Q: What does ML-DFT-r2SCAN give for a (10-12)-oriented surface of HfZr2Fe9 (P3m1)?
A: The surface energy γ is 2.50 J m⁻².